None of the values below was calculated or measured; each is a machine-learned estimate of what the named method would yield. Some random noise has been added.

Property: work of separation; system: the Ca(111)-on-Al-ended V2AlC(0001) (211 MAX structure) interface carrying 4.3e14 H atoms per square centimetre (remark: this method has passed no lab check, and failed one on pairs that react); estimated r2SCAN+rVV10 value: about 1.6 J/m2.
Estimated r2SCAN work of adhesion (energy per area to part the interface into relaxed surfaces, leaving the impurity where the energy is lower) for an interface holding C at 9.9 atoms per nm² between Cr(110) and VSi-ended V3Si(001) (A15 structure) (remark: not checked against measurements): 4.14 J/m².
For the interfacial work of separation (both surfaces relaxed, impurity retained by the one that binds it more strongly) of Pt(001) on Hf-ended orthorhombic perovskite-type SrHfO3(010) with Cl impurities at 1.1e15 cm⁻² between them (remark: this method failed a lab check: a work of adhesion's change between two substrates), estimated r2SCAN+rVV10 yields 0.97 J/m².
The value we adopt for the estimated r2SCAN+rVV10 work of separation of Fe2P-type Pd2Si(11-21) covered first with B impurities at 9.4e14 cm⁻² and then with Ir(111) (remark: this method has passed no lab check, and failed one on pairs that react) is 3.09 J/m2.
Q: What is the estimated r2SCAN relaxed adhesion energy (work per area to split the interface, minimized over which surface keeps the impurity) for Pb(111) on MgF2(110) (rutile structure) with 1.07 ML of H where the two meet (remark: not checked against measurements)? A: 0.0 J/m2.
According to estimated r2SCAN+rVV10, the relaxed work of separation (impurity left on the energetically preferred surface) for Mg(0001) bonded to TiB(101) (FeB structure) with H impurities at 7.8e14 cm⁻² in between (remark: this method has passed no lab check, and failed one on pairs that react) equals 1.4 J/m².
Estimated r2SCAN+rVV10 predicts the relaxed work of separation (impurity left on the energetically preferred surface) for Cu(111) deposited over Zr at 0.61 monolayer coverage on fluorite-type SrF2(110) (remark: this method failed a lab check: a work of adhesion's change between two substrates) to be 0.95 J/m2.
We report the estimated r2SCAN+rVV10 relaxed work of separation (impurity left on the energetically preferred surface) for an interface holding S at 14.1 atoms per nm² between Ag(001) and molybdenum disilicide-type WSi2(001) (remark: this method has passed no lab check, and failed one on pairs that react) as 1.1 J/m².
